{"formula": "RbLi2AuSe2", "sg": "I4/mmm", "xc": "ML-r²SCAN + SOC", "valence-band spin splitting [meV]": 0.00}
{"formula": "SrRuGe", "sg": "P213", "xc": "ML-r2SCAN meta-GGA", "reflectance at the dip [%]": 42.9}
{"formula": "CoRh4Ag", "sg": "P4/mmm", "xc": "ML-r2SCAN meta-GGA", "LSPR quality factor −ε′/ε″ (λ = 633 nm)": 0.82}
{"formula": "Ca3O2(MoO4)", "sg": "P31", "xc": "ML-r2SCAN meta-GGA", "electron effective mass in the ab plane [m0]": 8.8}
{"formula": "Y2Ag2La", "sg": "Cmmm", "xc": "ML-r2SCAN meta-GGA", "speed of sound (longitudinal) [km s⁻¹]": 3.47}
{"formula": "TiTa3Nb4", "sg": "P4/mmm", "xc": "ML-r2SCAN meta-GGA", "single-crystal elastic constant C66 [GPa]": 38.4}
{"formula": "Sr13Rh2", "sg": "P-1", "xc": "ML-r2SCAN meta-GGA", "resistivity–mean free path product (ρλ) [×10⁻¹⁶ Ω m²]": 44.7}
{"formula": "C7H15Cl3S5", "sg": "P21", "xc": "ML-HSE06 hybrid DFT", "predicted smallest direct gap [eV]": 3.81}
{"formula": "RhZnAl2", "sg": "P3m1", "xc": "ML-r2SCAN meta-GGA", "interband contribution to ε2 at 0.75 eV": 10.8}
{"formula": "Zn3InGaO6", "sg": "R3m", "case": "Si dopant on a Ga site, defect formation energy minimized over growth conditions", "xc": "ML-r²SCAN with HSE06 band edges", "remark": "further charges may be stable", "charge-state 0 formation energy (EF at the VB maximum) [eV]": 1.06}
{"formula": "ZnGeSb2", "sg": "Pna21", "xc": "ML-r²SCAN + SOC", "valence-band spin splitting [meV]": 5.63}
{"formula": "K3YTe2O9", "sg": "P63/mmc", "xc": "ML-r2SCAN meta-GGA", "Young's modulus E [GPa]": 127}